Rough figures, taken from calculations and perturbed at random

crystal	space group	system	functional	(+3/+2) CTL above the VBM [eV]
4H-SiC	P6$_3$mc	Cl$_{C}$–As$_{Si}$ center	approximate HSE	1.3